ML estimates for materials that may not exist (not simulated directly)

Crystal  Space group  System  Functional  Change of net moment [μB]
AlMgPdPt  #216  neutral V_Pd center, palladium-rich environment  ML-r2SCAN meta-GGA  0.00
BaK6O8Si2  #2  neutral V_K center, potassium-rich environment  ML-r2SCAN meta-GGA  1.03
Sc2SiV3  #194  neutral Vac_V center, vanadium-rich environment  ML-r2SCAN meta-GGA  1.89
BPd3  #62  neutral V_B center, boron-rich environment  ML-r2SCAN meta-GGA  0.00
BaO8V2Zr  #12  neutral Vac_O center, oxygen-rich environment  ML-r2SCAN meta-GGA  0.51
La(H2PO2)3 (lanthanum hypophosphite)  #2  neutral V_La center, lanthanum-rich environment  ML-r2SCAN meta-GGA  1.33
alpha-Ba2F8Zr  -  neutral V_F center, fluorine-rich environment  ML-r2SCAN meta-GGA  1.00
AgGa2Sr2  #12  neutral V_Ga center, gallium-rich environment  ML-r2SCAN meta-GGA  0.00
Ba3CdIrO6  #167  neutral V_Ba center, barium-rich environment  ML-r2SCAN meta-GGA  1.60
P15S16Sn8  #43  neutral V_S center, sulfur-rich environment  ML-r2SCAN meta-GGA  -0.01
B2Ni2VW  #8  neutral Vac_W center, tungsten-rich environment  ML-r2SCAN meta-GGA  0.01
Ca2FFeO3  #129  neutral V_O center, oxygen-rich environment  ML-r²SCAN+U  -0.02
AcO4Ta  #15  neutral V_O center, oxygen-rich environment  ML-r2SCAN meta-GGA  0.00
GeMnSi  #129  neutral V_Si center, silicon-rich environment  ML-r2SCAN meta-GGA  0.41
Ba4In3Pd  #8  neutral V_Pd center, palladium-rich environment  ML-r2SCAN meta-GGA  0.01
AgPd5  #191  neutral V_Pd center, palladium-rich environment  ML-r2SCAN meta-GGA  -0.19